Formula & Functional & Interfacial energy γ [J m⁻²] \\
\hline
interface between Ni$_{4}$B$_{3}$ and O-terminated diamond(111) & ML-r2SCAN & -3.29 \\